Machine-learning estimates, not calculations

Fm-3m Cu(100) on P21/m Ir4Si5(001) | estimated r2SCAN+rVV10 | work of separation: 3.17 J/m²
magnesium silicon nitride (010) covered by cubic zinc sulfide (110) | estimated r2SCAN+rVV10 | work of separation: 0.99 J/m²
cesium(110) covered by FeAl$_{3}$Si$_{2}$(001) | estimated r2SCAN+rVV10 | work of separation: 1.08 J/m²
I-42d AgGaS2(110) on Fm-3m NaCl(100) | estimated r2SCAN+rVV10 | work of separation: 0.28 J/m²
Ti$_{2}$GaN(0001) covered by dinickel silicide (001) | estimated r2SCAN+rVV10 | work of separation: 4.79 J/m²
Fd-3m LaRu2(111) on R-3m Y2C(0001) | estimated r2SCAN+rVV10 | work of separation: 1.69 J/m²
lutetium pyrosilicate (110) covered by terbium arsenide (100) | estimated r2SCAN+rVV10 (remark: this method failed a lab check: work of separation) | work of separation: 0.85 J/m²
barium hydride chloride (001) covered by zirconium tritelluride (001) | estimated r2SCAN+rVV10 (remark: this method failed a lab check: work of separation) | work of separation: 0.25 J/m²
CuPd(110) bonded to B-terminated vanadium diboride (0001) | estimated r2SCAN+rVV10 (remark: this method has passed no lab check, and failed one on pairs that react) | work of separation: 3.78 J/m²
hafnium diselenide (0001) covered by TmMg(100) | estimated r2SCAN+rVV10 (remark: this method failed a lab check: work of separation) | work of separation: 1.84 J/m²
calcium dialuminate (100) covered by titanium(10$\bar{1}$0) | estimated r2SCAN+rVV10 (remark: this method failed a lab check: work of separation) | work of separation: 1.88 J/m²
R-3m HgIn(11-20) on P4/mmm CoPt(101) | estimated r2SCAN+rVV10 | work of separation: 2.26 J/m²